crystal  space group  case  functional  remark  result
(011)-oriented In3B2N4 surface  No. 71  -  ML-DFT (r2SCAN)  -  work function 4.36 eV
Sc6Ge4SiTe  No. 63  -  ML-r2SCAN, quasi-harmonic to first order  -  mean linear thermal expansion at 300 K by r2SCAN 12.6 10⁻⁶/K
Al4Pb3Zn3S20  P1  (010) surface  ML-DFT (r2SCAN)  -  surface energy 0.27 J/m²
YSbO4  No. 13  -  ML-hybrid DFT (HSE06)  -  predicted band gap 4.47 eV
hexagonal GaN(0001)A on cubic GeTe(100)  -  -  ML-r2SCAN+rVV10 with HSE06 band edges  -  valence offset (film less substrate) -2.51 eV
melt-quenched amorphous Ge4Sb29Te67  -  -  ML-r2SCAN+rVV10  a learned potential made the glass  density 5.83 g/cm³
melt-quenched amorphous Al35S39Se26  -  -  ML-r2SCAN+D3  a learned potential made the glass  formation energy -0.95 eV/atom
a-SiO2/a-HfO2 interface with Ac–Sm oxide interlayer (cation ratio 50:50)  -  -  ML-DFT (r2SCAN)  a learned potential made the glass; this method failed a lab check; the HfO2 is largely crystalline  threshold shift -0.558 V
Sc3CuAl  No. 63  -  ML-DFT (r2SCAN)  -  plasma frequency 2.65 eV
ZrSe2 monolayer/Os(0001) interface  -  -  ML-r2SCAN+rVV10 with HSE06 band edges  this method failed a lab check  electron barrier 0.39 eV
melt-quenched amorphous Si0.5Al0.4Y0.05Sr0.05O1.725  -  -  ML-DFT (r2SCAN)  a learned potential made the glass  formation energy -3.07 eV/atom
β-Al0.75In0.5Ga0.75O3/β-In0.25Ga1.75O3 on β-Al0.75Ga1.25O3(010)  -  -  an ML model of a dielectric-dependent hybrid+SOC  this method failed a lab check  hole barrier from the first layer into the second 0.10 eV
(011)-oriented Ag(NH3)CN surface  No. 57  from the bulk band edges  ML-hybrid DFT (HSE06)  -  ionization potential 5.79 eV
BaCu4S3(010) on Te2O5(001), fit 3  -  -  ML-r2SCAN+rVV10 with HSE06 band edges  -  valence offset (film less substrate) 2.59 eV
(0001)-oriented Al4O surface  No. 156  -  ML-r2SCAN+rVV10  -  work function 4.46 eV
K2SeI6  No. 14  -  ML-r2SCAN+rVV10  -  mean electron effective mass 0.63 electron masses
melt-quenched amorphous B0.29Na0.28Ge0.26Si0.17O1.435  -  -  ML-r2SCAN with HSE06's shift  a learned potential made the glass; this method failed a lab check  predicted Tauc gap 5.22 eV
CaGa2Al2  P-1  -  ML-DFT (r2SCAN)  -  shear modulus 32.4 GPa
Na3Cu3As2  R-3m  -  ML-hybrid DFT (HSE06)  -  predicted band gap 1.00 eV
TlH2AsTe4·H2Te  No. 19  -  ML-hybrid DFT (HSE06)  -  predicted band gap 1.47 eV
ScHfAg4  P-1  (001) surface  ML-RPBE  -  adsorption energy of N by RPBE -0.65 eV
Na2CdTiO4  No. 7  -  ML-DFT (r2SCAN)  -  electronic permittivity by r2SCAN 3.13
La2Ni4IrSn3  No. 115  -  ML-DFT (r2SCAN)  -  shear modulus 25.8 GPa
Rb2HfBePb3Se7  No. 113  -  ML-r2SCAN+rVV10  -  formation energy -1.03 eV per atom
In0.3125Al0.4375Ga0.25N/Mg0.1875Zn0.8125O on GaN(10−10)  -  -  ML-HSE06+SOC  this method failed a lab check  electron barrier from the first layer into the second 0.24 eV
K3ScAl4Zn10S19  No. 12  -  ML-hybrid DFT (HSE06)  -  predicted band gap 3.43 eV
Ca4Zn14AgRu  P-3  (0001) surface  ML-DFT-PBEsol  -  work function 3.44 eV
melt-quenched amorphous Hf0.9Ca0.1O1.9  -  -  ML-DFT (r2SCAN)  a learned potential made the glass  static dielectric constant 18.5
junction between MgSe and CdS, pseudomorphic on InP(110)  -  -  ML-HSE06+SOC  this method failed a lab check  hole barrier from the first layer into the second -0.25 eV
BaSrMgS3  No. 62  -  ML-hybrid DFT (HSE06)  -  predicted band gap 3.36 eV
(010)-oriented Sc4AlC6 surface  No. 65  -  ML-DFT (r2SCAN)  -  surface energy 1.36 J/m²
m-lanthanum vanadate  -  Ti atom occupying a vanadium lattice site  ML-hybrid DFT (HSE06)  further charges may be stable  transition level above valence band (0/-1) 1.19 eV